Output of a DFT surrogate for possibly hypothetical materials (not first-principles results):

| Crystal | Functional | Remark | Unrelaxed work of separation [J/m²] |
|---|---|---|---|
| largely disordered Tl3Zr on amorphous HfSiO4 | ML-r2SCAN | a learned potential made the glass | 0.80 |